Output of a DFT surrogate for real and hypothetical materials (not simulated directly)

With ML-r2SCAN, we obtain for AlRh5 (C2/m) a bandwidth of hyperbolic dispersion of 0.000 eV. With ML-r2SCAN, we obtain for Sc<sub>3</sub>Ru<sub>2</sub>Rh (#123) an interband ε<sub>2</sub> at 0.75 eV of 23.6. With ML-r2SCAN, we obtain for MnCN<sub>2</sub> (manganese(II) carbodiimide) (#166) an average energy of the polar longitudinal-optic modes of 56.0 meV. With ML-r2SCAN+rVV10, we obtain for Ca<sub>2</sub>RhB (#160) a R at the reflectance dip of 41.5 %.